According to ML-r2SCAN+U, triclinic Cr<sub>2</sub>Ti<sub>2</sub>O<sub>7</sub> (space group P-1) has a stiffness coefficient c<sub>12</sub> of 145 GPa.

At the ML-DFT-r2SCAN level, orthorhombic Mg<sub>2</sub>Pd<sub>2</sub>In (space group Immm) shows a stiffness coefficient c<sub>12</sub> of 84 GPa.

According to ML-DFT-r2SCAN, cubic MgInRhSn (space group F-43m) has a stiffness coefficient c<sub>12</sub> of 100 GPa.

At the ML-r2SCAN+rVV10 level, triclinic C<sub>6</sub>H<sub>8</sub>Ag<sub>2</sub>N<sub>4</sub>O<sub>6</sub>Se (space group P-1) shows a stiffness coefficient c<sub>12</sub> of 20 GPa.

At the ML-DFT-r2SCAN level, orthorhombic MgIrCuZn (space group Pmmm) shows a stiffness coefficient c<sub>12</sub> of 132 GPa.

According to ML-DFT-r2SCAN, Zr2Ag3In3 (space group Pmmm) has a stiffness coefficient c<sub>12</sub> of 83 GPa.

At the ML-DFT-r2SCAN level, Ba₃LuZnCu₃O₈ (space group Pmmm, orthorhombic) shows a stiffness coefficient c<sub>12</sub> of 104 GPa.

At the ML-DFT-r2SCAN level, tetragonal Y<sub>5</sub>CuIr<sub>4</sub> (space group P4/mmm) shows a stiffness coefficient c<sub>12</sub> of 92 GPa.

According to ML-DFT-r2SCAN, orthorhombic Y<sub>2</sub>Zr<sub>2</sub>CoSi<sub>6</sub>Ru<sub>8</sub>Pt (space group Amm2) has a stiffness coefficient c<sub>12</sub> of 141 GPa.

According to ML-DFT-r2SCAN, hexagonal Cu<sub>2</sub>Ga (space group P-62m) has a stiffness coefficient c<sub>12</sub> of 114 GPa.

At the ML-DFT-r2SCAN level, Ca4Pd2Ga5 (space group P1) shows a stiffness coefficient c<sub>12</sub> of 40 GPa.

According to ML-r2SCAN+rVV10, triclinic CsScSe<sub>3</sub> (space group P-1) has a stiffness coefficient c<sub>12</sub> of 13 GPa.

According to ML-DFT-r2SCAN, tetragonal Sr<sub>2</sub>Ni<sub>4</sub>Ge<sub>3</sub>Sb (space group P-4m2) has a stiffness coefficient c<sub>12</sub> of 45 GPa.

At the ML-DFT-r2SCAN level, cubic SnZn<sub>7</sub> (space group P-43m) shows a stiffness coefficient c<sub>12</sub> of 63 GPa.

According to ML-DFT-r2SCAN, tetragonal Ca<sub>2</sub>RhZn<sub>4</sub>Ru<sub>3</sub> (space group P-4m2) has a stiffness coefficient c<sub>12</sub> of 86 GPa.

At the ML-DFT-r2SCAN level, orthorhombic Ba<sub>2</sub>CaZn<sub>5</sub>Au<sub>8</sub> (space group Cmcm) shows a stiffness coefficient c<sub>12</sub> of 60 GPa.

According to ML-DFT-r2SCAN, orthorhombic MgNi<sub>6</sub>Ga<sub>6</sub> (space group Pmm2) has a stiffness coefficient c<sub>12</sub> of 95 GPa.

At the ML-DFT-r2SCAN level, tetragonal BaLa<sub>2</sub>ZnO<sub>5</sub> (space group I4/mcm) shows a stiffness coefficient c<sub>12</sub> of 80 GPa.

According to ML-r2SCAN+rVV10 and r2SCAN, hexagonal MnS<sub>2</sub> (space group P6<sub>3</sub>mc) has a stiffness coefficient c<sub>12</sub> of 35 GPa.

According to ML-DFT-r2SCAN, orthorhombic Y<sub>3</sub>Ag<sub>2</sub>N (space group Cmmm) has a stiffness coefficient c<sub>12</sub> of 52 GPa.

At the ML-DFT-r2SCAN level, tetragonal La<sub>2</sub>Co<sub>5</sub>B<sub>4</sub> (space group P4/nmm) shows a stiffness coefficient c<sub>12</sub> of 95 GPa.

At the ML-r2SCAN+rVV10 level, orthorhombic Ba<sub>7</sub>TiN<sub>6</sub> (space group Pbcn) shows a stiffness coefficient c<sub>12</sub> of 37 GPa.

At the ML-r2SCAN+U level, trigonal Sr<sub>3</sub>NiSb<sub>2</sub>O<sub>9</sub> (space group P-3m1) shows a stiffness coefficient c<sub>12</sub> of 91 GPa.

According to ML-DFT-r2SCAN, monoclinic ordered Sc<sub>3</sub>In<sub>0.5</sub>Al<sub>1.5</sub> (space group P2<sub>1</sub>/m) has a stiffness coefficient c<sub>12</sub> of 50 GPa.